# Approximate values from a learned model for possibly hypothetical materials

ML-r2SCAN+rVV10 with HSE06 band edges gives P4/mmm K2PdCl4(111) on Pm-3m BaSnO3(100) a barrier height for holes going from the film to the substrate of -0.45 eV.
ML-r2SCAN+rVV10 with HSE06 band edges gives I-43d Bi4Ge3O12(100) on Fm-3m MgO(100) a barrier height for holes going from the film to the substrate of -0.28 eV.
ML-r2SCAN+rVV10 with HSE06 band edges gives F-43m AlSb(110) on P21 Te2O5(001) a barrier height for holes going from the film to the substrate of 2.59 eV.
ML-r2SCAN+rVV10 with HSE06 band edges gives a ThS2(011)/Cu3PSe4(010) junction a barrier height for holes going from the film to the substrate of -0.87 eV.
ML-r2SCAN+rVV10 with HSE06 band edges gives a ferroelectric orthorhombic HfO2(110)/CaTiO3(001) junction a barrier height for holes going from the film to the substrate of 0.06 eV.
ML-r2SCAN+rVV10 with HSE06 band edges predicts that an InPO4(010)/Ca3SiO(110) junction has a barrier height for holes going from the film to the substrate of -3.82 eV.
ML-r2SCAN+rVV10 with HSE06 band edges gives Fm-3m RbI(100) on P21/c LaTaO4(100) a barrier height for holes going from the film to the substrate of 0.94 eV.
ML-r2SCAN+rVV10 with HSE06 band edges predicts that Fm-3m CaO(100) on I4/mmm Ba2HfS4(001) has a barrier height for holes going from the film to the substrate of -0.76 eV.
ML-r2SCAN+rVV10 with HSE06 band edges gives a cubic ZnS(100)/rhombohedral Ga2O3(01-12) junction a barrier height for holes going from the film to the substrate of 1.79 eV.
ML-r2SCAN+rVV10 with HSE06 band edges gives I-42m Cu2CdSiTe4(110) on P42/mnm SnO2(100) a barrier height for holes going from the film to the substrate of 3.13 eV.
ML-r2SCAN+rVV10 with HSE06 band edges gives Fm-3m CaF2(110) on P21/c LaNbO4(100) a barrier height for holes going from the film to the substrate of -2.34 eV.
ML-r2SCAN+rVV10 with HSE06 band edges predicts that a trigonal La2O3(0001)/Ba2CaWO6(001) junction has a barrier height for holes going from the film to the substrate of 0.38 eV.
ML-r2SCAN+rVV10 with HSE06 band edges gives Pm-3m RbCaF3(100) on Fm-3m Na2Te(110) a barrier height for holes going from the film to the substrate of -4.88 eV.
ML-r2SCAN+rVV10 with HSE06 band edges predicts that Fm-3m CaTe(100) on R-3c TeO3(11-20) has a barrier height for holes going from the film to the substrate of 3.05 eV.
ML-r2SCAN+rVV10 with HSE06 band edges predicts that Fm-3m Cs2ZrCl6(111) on P63/mmc WSe2(0001), fit 2 has a barrier height for holes going from the film to the substrate of -2.80 eV.
ML-r2SCAN+rVV10 with HSE06 band edges gives F-43m LiAlGe(100) on Immm RbO(011) a barrier height for holes going from the film to the substrate of 0.98 eV.
ML-r2SCAN+rVV10 with HSE06 band edges predicts that a Bi2TeO6(010)/WSe2(0001) junction has a barrier height for holes going from the film to the substrate of -2.31 eV.
ML-r2SCAN+rVV10 with HSE06 band edges predicts that a Cu2GeSe3(010)/PbSe(110) junction has a barrier height for holes going from the film to the substrate of 0.06 eV.
ML-r2SCAN+rVV10 with HSE06 band edges gives a RbErO2(0001)/AlN(10-10) junction (remark: 4f levels left out) a barrier height for holes going from the film to the substrate of 3.69 eV.
ML-r2SCAN+rVV10 with HSE06 band edges predicts that a ZnP2(001)/BaAgP(0001) junction has a barrier height for holes going from the film to the substrate of -1.70 eV.
ML-r2SCAN+rVV10 with HSE06 band edges gives a BP(110)/GdGaO3(100) junction (remark: 4f levels left out) a barrier height for holes going from the film to the substrate of 3.76 eV.
ML-r2SCAN+rVV10 with HSE06 band edges gives P63mc CdS(10-10) on Pnma MoO3(100) a barrier height for holes going from the film to the substrate of 2.43 eV.
ML-r2SCAN+rVV10 with HSE06 band edges gives I41/amd HfSiO4(101) on Pnma YScO3(110) a barrier height for holes going from the film to the substrate of -0.63 eV.
ML-r2SCAN+rVV10 with HSE06 band edges gives a MgS(100)/ZnTiO3(0001) junction a barrier height for holes going from the film to the substrate of 1.66 eV.